Surrogate-model predictions

ML-estimated r2SCAN+rVV10 run on Ti(0001) on TaN-ended Ta2N(11−21) (ε-Fe2N structure) (remark: this method has passed no lab check, and failed one on pairs that react) finished: work of separation = 4.5 J/m²
ML-estimated r2SCAN+rVV10 run on Ru7B3(0001) (P63mc) on ZrO2(111) (Fm-3m) (remark: this method failed a lab check: work of separation) finished: work of separation = 2 J/m²
ML-estimated r2SCAN+rVV10 run on PtSn(10-11) (P63/mmc) on LaSe(100) (Fm-3m) finished: work of separation = 2.1 J/m²
ML-estimated r2SCAN+rVV10 run on ZnF2(110) (P42/mnm) on Cu2CdSnTe4(101) (I-42m) finished: work of separation = 0.6 J/m²
ML-estimated r2SCAN+rVV10 run on Rh(001)/V-terminated A15-type V3Si(001) stack (remark: this method has passed no lab check, and failed one on pairs that react) finished: work of separation = 5.8 J/m²
ML-estimated r2SCAN+rVV10 run on Ni2In3(0001) (P-3m1) on Pa(101) (I4/mmm) finished: work of separation = 3.1 J/m²
ML-estimated r2SCAN+rVV10 run on Lu(10-10) (P63/mmc) on TiAl(101) (P4/mmm) finished: work of separation = 2.9 J/m²
ML-estimated r2SCAN+rVV10 run on W(100) (Im-3m) on Co2FeAl(100) (Fm-3m) finished: work of separation = 5 J/m²
ML-estimated r2SCAN+rVV10 run on TiH2(101) (I4/mmm) on LiBr(110) (Fm-3m) (remark: this method failed a lab check: work of separation) finished: work of separation = 0.3 J/m²
ML-estimated r2SCAN+rVV10 run on P63/mmc Ti(10-11) on Pmc21 AlInN2(110) [wurtzite (10-10)] (remark: this method failed a lab check: work of separation) finished: work of separation = 3.4 J/m²
ML-estimated r2SCAN+rVV10 run on CaO2H2(0001) (P-3m1) on NaRhO2(0001) (R-3m) finished: work of separation = 0.8 J/m²
ML-estimated r2SCAN+rVV10 run on Fm-3m CoSi2(111) on P42/mnm TaO2(110) finished: work of separation = 1.5 J/m²